Output of a DFT surrogate for real and hypothetical materials

compound; symmetry; theory; remark; highest optical phonon frequency at Γ [cm^-1]
KNO3; No. 167; ML-DFT (r2SCAN); without LO-TO splitting; 1390
Ba6Sr4Cu5Se15; No. 123; ML-DFT (r2SCAN); without LO-TO splitting; 241
Sr6Sn2ON; No. 225; ML-DFT (r2SCAN); without LO-TO splitting; 381
SmCuTeS; No. 61; ML-r2SCAN+rVV10; without LO-TO splitting; 310
MgCdSe2; No. 31; ML-r2SCAN+rVV10; without LO-TO splitting; 297
Ca12Zr11In6SnO45; No. 1; ML-DFT (r2SCAN); without LO-TO splitting; 742
AgTeS3; No. 14; ML-r2SCAN+rVV10; without LO-TO splitting; 443
ScWF6; No. 148; ML-r2SCAN+U; without LO-TO splitting; 627